Output of a DFT surrogate (not first-principles results)

[ML-r2SCAN] BaAgZn2 (space group R3m): plasma energy = 5.00 eV
[ML-r2SCAN] Pd8In2Ge (space group Immm, no. 71): plasma energy = 4.87 eV
[ML-r2SCAN+rVV10, from the Fermi surface] CSb (space group P4/nmm, no. 129): direction-averaged plasma frequency = 5.74 eV
[ML-r2SCAN] Tb2FeCoSiIr2 (space group P4mm, no. 99): plasma energy = 2.55 eV
[ML-r2SCAN, from the Fermi surface] KHf4Zr6As8Te4 (space group P2/m, no. 10): direction-averaged plasma frequency = 3.12 eV
[ML-r2SCAN] Sn5CuS4 (space group C2/m): plasma energy = 3.66 eV
[ML-r2SCAN] Co2NbAl (space group Cmcm): plasma energy = 2.24 eV
[ML-r2SCAN] Sc7Se3S5 (space group P6_3mc, no. 186): plasma energy = 2.56 eV
[ML-r2SCAN+rVV10] CsReH2Br8 (space group C2/m, no. 12): plasma energy = 0.95 eV
[ML-r2SCAN+rVV10] Ti2GaN (space group P6_3/mmc, no. 194): plasma energy = 3.75 eV
[ML-r2SCAN] Ca8Mg2Zn (space group C2/m, no. 12): plasma energy = 2.94 eV
[ML-r2SCAN+rVV10] Ga2Si2Bi3Te12 (space group P1, no. 1): plasma energy = 1.25 eV